Learned estimates of DFT results

Compound & Method & n-type Schottky barrier [eV] \\
\hline
interface between Rh(001) and MgCO3(10−14) (calcite type) & ML-r2SCAN+rVV10 with HSE06 band edges & 2.97 \\